Surrogate-model predictions

With surrogate r2SCAN+rVV10, we obtain for tetragonal NbAs(101) on a cubic Tl2PtCl6(111) substrate (remark: this method failed a lab check: work of separation) a work per unit area to separate the interface into two free surfaces of 1.07 J m⁻². With surrogate r2SCAN+rVV10, we obtain for trigonal CaI2(0001) on a TiO2(100) (P4_2/mnm) substrate a work per unit area to separate the interface into two free surfaces of 0.17 J m⁻². With surrogate r2SCAN+rVV10, we obtain for tetragonal ZrH2(101) on a cubic BaZrO3(100) substrate (remark: this method failed a lab check: work of separation) a work per unit area to separate the interface into two free surfaces of 1.44 J m⁻². With surrogate r2SCAN+rVV10, we obtain for P4/nmm ZrS(001) on Pm-3m SrTl(100) a work per unit area to separate the interface into two free surfaces of 0.99 J m⁻². With surrogate r2SCAN+rVV10, we obtain for ferroelectric orthorhombic HfO2(100) on a trirutile-type Bi2MgO6(100) substrate a work per unit area to separate the interface into two free surfaces of 1.91 J m⁻². With surrogate r2SCAN+rVV10, we obtain for bcc Cr(110) on an orthorhombic Ag2BaSnSe4(001) substrate (remark: this method failed a lab check: work of separation) a work per unit area to separate the interface into two free surfaces of 2.1 J m⁻². With surrogate r2SCAN+rVV10, we obtain for hexagonal ZnO(10-10) on a cubic Cs2GeF6(111) substrate a work per unit area to separate the interface into two free surfaces of 0.54 J m⁻². With surrogate r2SCAN+rVV10, we obtain for hexagonal Zr5Al3C(10-10) on an orthorhombic SrZrO3(001) substrate (remark: this method failed a lab check: work of separation) a work per unit area to separate the interface into two free surfaces of 2.05 J m⁻². With surrogate r2SCAN+rVV10, we obtain for cubic CoAl(110) on a cubic AgCl(100) substrate (remark: this method failed a lab check: work of separation) a work per unit area to separate the interface into two free surfaces of 1.29 J m⁻². With surrogate r2SCAN+rVV10, we obtain for the Os(0001)/MgO(001) interface (remark: this method failed a lab check: a work of adhesion's change between two substrates) a reversible work per unit area to separate the interface into two free surfaces of 0.99 J m⁻². Calculations on tetragonal MnPd(101) on a tetragonal Mo2B(001) substrate with surrogate r2SCAN+rVV10 yield a work per unit area to separate the interface into two free surfaces of 4.04 J m⁻². With surrogate r2SCAN+rVV10, we obtain for the Mg(0001)/B-terminated ZrB2(0001) interface (remark: this method has passed no lab check, and failed one on pairs that react) a reversible work per unit area to separate the interface into two free surfaces of 4.01 J m⁻². Calculations on Pnma IrGe(001) on P21/c Pd7Se2(10-1) with surrogate r2SCAN+rVV10 yield a work per unit area to separate the interface into two free surfaces of 3.01 J m⁻². With surrogate r2SCAN+rVV10, we obtain for hexagonal ScB2(10-11) on a hexagonal MoS2(0001) substrate (remark: this method failed a lab check: work of separation) a work per unit area to separate the interface into two free surfaces of 0.94 J m⁻². Calculations on tetragonal MoO2(101) on a hexagonal Dy(10-10) substrate with surrogate r2SCAN+rVV10 yield a work per unit area to separate the interface into two free surfaces of 3.98 J m⁻². Calculations on tetragonal NbRu(101) on a trigonal SnS2(0001) substrate with surrogate r2SCAN+rVV10 (remark: this method failed a lab check: work of separation) yield a work per unit area to separate the interface into two free surfaces of 3.26 J m⁻². Calculations on the Mg(0001)/MgB-terminated MgB2(10−14) interface with surrogate r2SCAN+rVV10 (remark: this method has passed no lab check, and failed one on pairs that react) yield a reversible work per unit area to separate the interface into two free surfaces of 1.73 J m⁻². With surrogate r2SCAN+rVV10, we obtain for trigonal Sb2Te(0001) on a cubic ScN(100) substrate (remark: this method failed a lab check: work of separation) a work per unit area to separate the interface into two free surfaces of 0.47 J m⁻². Calculations on monoclinic CuAl(001) on a cubic InP(110) substrate with surrogate r2SCAN+rVV10 (remark: this method failed a lab check: work of separation) yield a work per unit area to separate the interface into two free surfaces of 1.82 J m⁻². With surrogate r2SCAN+rVV10, we obtain for face-centered cubic Pd(110) on a CsCl-type HoRh(110) substrate a work per unit area to separate the interface into two free surfaces of 3.9 J m⁻². With surrogate r2SCAN+rVV10, we obtain for Im-3m V(110) on Pm-3m Ba3SnO(100) a work per unit area to separate the interface into two free surfaces of 2.03 J m⁻². With surrogate r2SCAN+rVV10, we obtain for face-centered cubic Ag(111) on a cubic Cs2PbCl6(100) substrate (remark: this method failed a lab check: work of separation) a work per unit area to separate the interface into two free surfaces of 0.27 J m⁻². With surrogate r2SCAN+rVV10, we obtain for Pm-3m VRh3(111) on I4/mcm Hf2Si(001) a work per unit area to separate the interface into two free surfaces of 4.9 J m⁻². With surrogate r2SCAN+rVV10, we obtain for Pb(111) on V2C(111) (ζ-Fe2N structure) (remark: this method has passed no lab check, and failed one on pairs that react) a reversible work per unit area to separate the interface into two free surfaces of 2.05 J m⁻².